According to ML-r2SCAN, NdY3Ni20B6H2 (P2/m) has a shear modulus of 86 GPa.
At the ML-r2SCAN level, tetragonal CrIr2Zn (I4/mmm) shows a resistivity at 300 K of 29 μΩ cm.
According to ML-r2SCAN+rVV10, a V_S (q = 0) center in rhombohedral Tl2BaS2 (R-3m) (sulfur-rich environment) has a formation energy of 3.6 eV.
According to ML-r2SCAN+rVV10, amorphous Ge10Te77S13 (remark: a learned potential made the glass) has a density of 5.2 g/cm³.
According to ML-r2SCAN, Ta3Sb on amorphous Al2O3 (remark: a learned potential made the glass) has a unrelaxed work of separation of 0.7 J/m².
According to ML-r2SCAN with HSE06's shift, a-Hf0.55Nb0.28Al0.17O0.596N0.973 (remark: a learned potential made the glass; this method failed a lab check) has a predicted Tauc gap of 2.9 eV.
According to ML-r2SCAN+rVV10 with HSE06 band edges, monolayer MoSSe (Se side down) on PtTe (remark: this method failed a lab check) has an electron barrier of 1.2 eV.
According to ML-r2SCAN+rVV10, a-(Nb2O5)0.425(SiO2)0.425(Y2O3)0.15 (remark: a learned potential made the glass) has a formation energy of -3.1 eV/atom.
According to ML-r2SCAN, the (31-1) surface of monoclinic Ta2Nb2C3 (C2/m) has a surface energy of 2.0 J/m2.
According to ML-r2SCAN+rVV10, amorphous Li26Sb48Se26 (remark: a learned potential made the glass) has a formation energy of -0.4 eV/atom.
According to ML-r2SCAN+rVV10, BaGa3B2H3Se12 (R3m) (at 300 K) has an isotopically pure lattice thermal conductivity of 0.7 W/(m K).
According to ML-HSE06 on a learned potential's paths, V_Gd migration in tetragonal Gd2Si2O7 (P4_12_12) (ion charge: 3, path: the easiest) has a migration barrier of 2.7 eV.
At the ML-r2SCAN+rVV10 with HSE06 band edges level, Ir (111) in contact with Sr-terminated SrHfO3 (101) shows an electron barrier of 3.1 eV.
At the ML-r2SCAN level, manganese in tungsten at 550 K shows a free energy of segregation to grain boundaries of -0.7 eV.
According to an ML model of the study of adsorption in HSE06 (starting from r2SCAN's structures), the (211) surface of cubic Cr4GeS8 (F-43m) has an adsorption energy of CO by HSE06 of -0.8 eV.
According to ML-PBEsol, the (001) surface of orthorhombic Ti3InC (Cmcm) has a surface energy of 2.1 J/m2.
At the ML-DD-RSH-CAM level, a Fe_Ta center in argyrodite-type Ag7TaS6 (Pc) (remark: further charges may be stable) shows a transition level above valence band (+1/0) of 0.0 eV.
At the ML-r2SCAN with HSE06 band edges level, Se vacancy in Mn2Zn3SeP4 (I-4m2) (remark: further charges may be stable) shows a transition level above valence band (0/-1) of 1.1 eV.
According to ML-r2SCAN+rVV10, the (0001) surface of rhombohedral (SeF6)(F2) (R-3) has an ionization potential of 10.0 eV.
According to ML-HSE06, a-As29Sb20Se51 (at.%) (remark: a learned potential made the glass) has a predicted gap without tail states of 1.9 eV.
At the ML-HSE06 level, orthorhombic BaSr2HfO5 (Immm) shows an electronic permittivity of 3.7.
According to ML-r2SCAN with HSE06 band edges, a Pr_Lu center in monoclinic LuNbO4 (P2/c) (under the most favorable growth conditions for the defect) (remark: further charges may be stable) has a formation energy with Fermi level in mid gap of 0.4 eV.
At the ML-r2SCAN+rVV10 level, Ce (111) in contact with WC-terminated W2C (110) (remark: this method failed a lab check) shows a work of separation of 4.0 J/m².
According to ML-r2SCAN, monoclinic NaAlCr2O8 (C2/m) has a bulk modulus of 44 GPa.